According to ML-r2SCAN meta-GGA, Ti and Se on each other's sites in AlTiSe3 in P63/mmc (charge: 0) has a site-exchange energy for two neighboring atoms of 5.8 eV. At the ML-r2SCAN with HSE06 band edges level, the NiAs$_{2}$–3C-SiC (001) interface (remark: this method failed a lab check) shows a Φ$_{Bn}$ of 0.6 eV.